Output of a DFT surrogate:

Calculations on AlPb deposited on a-Al2O3, with 7 O/nm² at the interface with ML-r²SCAN (remark: a learned potential made the glass; this method failed a lab check) yield an effective metal work function of 4.2 eV.

Calculations on Ba3Y on amorphous Al2O3 with 7 O/nm² between them with ML-r²SCAN (remark: a learned potential made the glass; this method failed a lab check) yield an effective metal work function of 3.1 eV.

With ML-r²SCAN, we obtain for CdRu deposited on a-SiO2 (remark: a learned potential made the glass; this method failed a lab check) an effective metal work function of 3.8 eV.

With ML-r²SCAN, we obtain for crystalline MoNi deposited on a-ZrO2, with 2 O/nm² at the interface (remark: a learned potential made the glass; this method failed a lab check) an effective metal work function of 4.3 eV.

Calculations on crystalline MoScN2 on amorphous ZrO2 with ML-r²SCAN (remark: a learned potential made the glass; this method failed a lab check) yield an effective metal work function of 3.7 eV.

Calculations on Ru3Sr deposited on a-Al2O3, with 7 O/nm² at the interface with ML-r²SCAN (remark: a learned potential made the glass; this method failed a lab check) yield an effective metal work function of 3.6 eV.

With ML-r²SCAN, we obtain for Hf3Sn deposited on a-Al2O3, with 4.5 O/nm² at the interface (remark: a learned potential made the glass; this method failed a lab check) an effective metal work function of 3.8 eV.

With ML-r²SCAN, we obtain for CoSn deposited on a-ZrO2 (remark: a learned potential made the glass; this method failed a lab check) an effective metal work function of 4.3 eV.